At the ML-DFT-r2SCAN level, AlGaN2(000-1) covered by Rh2Si shows an interface energy of 2.2 J/m².